La4Ti9In3N5 (space group Immm) was studied in ML-DFT (r2SCAN), where its bulk resistivity at room temperature equals 96 micro-ohm cm. SrIrSn2 (space group Cmcm) was studied in ML-PBEsol + spin-orbit coupling, where its bulk resistivity at room temperature equals 28.5 micro-ohm cm. Within ML-DFT (r2SCAN), Mg₄Cu₈Pd₃Pt₉ (space group P1) is found to have a bulk resistivity at room temperature of 12.5 micro-ohm cm. Within ML-DFT (r2SCAN), SrHfAl₁₀Au (space group I4mm) is found to have a bulk resistivity at room temperature of 19.7 micro-ohm cm. Within ML-DFT-PBEsol, BaLa₂Pt (space group R3m) is found to have a bulk resistivity at room temperature of 82 micro-ohm cm. SrAl₂ (space group Fd3̄m) was studied in ML-DFT (r2SCAN), where its bulk resistivity at room temperature equals 17.2 micro-ohm cm. Mo₃Rb (space group P6₃/mmc) was studied in ML-DFT-PBEsol, where its bulk resistivity at room temperature equals 35.7 micro-ohm cm. La4Sn2O (space group P21/m) was studied in ML-DFT (r2SCAN), where its bulk resistivity at room temperature equals 177 micro-ohm cm. CaPt₂AlSn (space group P4/nmm) was studied in ML-PBEsol + spin-orbit coupling, where its bulk resistivity at room temperature equals 37.1 micro-ohm cm. NaCa₃Zr₄N₈ (space group R3̄m) was studied in ML-DFT-PBEsol, where its bulk resistivity at room temperature equals 67 micro-ohm cm. SrAu₂ (space group P6/mmm) was studied in ML-DFT (r2SCAN), where its bulk resistivity at room temperature equals 11.6 micro-ohm cm. Within ML-DFT (r2SCAN), Zr₂Pt₃Ga₅ (space group Cmc2₁) is found to have a bulk resistivity at room temperature of 51 micro-ohm cm. ReFeSi (space group Pm) was studied in ML-DFT (r2SCAN), where its bulk resistivity at room temperature equals 104 micro-ohm cm. Within ML-DFT (r2SCAN), Na₉Ir₈O₂₄ (space group P1̄) is found to have a bulk resistivity at room temperature of 129 micro-ohm cm. MgRu₃C (space group Pm3̄m) was studied in ML-DFT (r2SCAN), where its bulk resistivity at room temperature equals 20.2 micro-ohm cm. V₃Fe₄Al (space group Im3̄m) was studied in ML-PBEsol + spin-orbit coupling, where its bulk resistivity at room temperature equals 38.1 micro-ohm cm. Within ML-DFT (r2SCAN), Fe₁₃Si₂ (space group C2/m) is found to have a bulk resistivity at room temperature of 26.1 micro-ohm cm. TiRhIrGe (space group I4̄m2) was studied in ML-DFT-PBEsol, where its bulk resistivity at room temperature equals 29.0 micro-ohm cm. Within ML-DFT (r2SCAN), Be₆Ga₂Co₃SiGe₆ (space group Fm3̄m) is found to have a bulk resistivity at room temperature of 31.6 micro-ohm cm. Within ML-DFT (r2SCAN), HoTi₂Si (space group Pnma) is found to have a bulk resistivity at room temperature of 133 micro-ohm cm. Sc₂RuZn₃ (space group R3̄m) was studied in ML-DFT (r2SCAN), where its bulk resistivity at room temperature equals 23.3 micro-ohm cm. Within ML-DFT (r2SCAN), Sr3Y12MgZn15Ru2 (space group P-62m) is found to have a bulk resistivity at room temperature of 108 micro-ohm cm. Within ML-DFT (r2SCAN), MnNi5Pt2 (space group R32) is found to have a bulk resistivity at room temperature of 8.7 micro-ohm cm. SrLa₂GaN (space group Fm3̄m) was studied in ML-PBEsol + spin-orbit coupling, where its bulk resistivity at room temperature equals 86 micro-ohm cm.